Neural-network predictions for possibly hypothetical materials.

Formula; Theory; Remark; E_form [eV per atom]
Si-Sc-Ta-O-N glass (cation ratio Si:Sc:Ta = 62:35:3, N/(N+O) = 0.12); ML-r²SCAN; a learned potential made the glass; -2.91